(116)-oriented Cs₂AgH₂ surface (I4/mmm) / ML-r2SCAN+rVV10 / work function Φ 1.81 eV
interface between GaY and Al₂O₃, interfacial oxygen 7 nm⁻² / ML-r²SCAN (remark: a learned potential made the glass) / unrelaxed work of adhesion 2.88 J m-2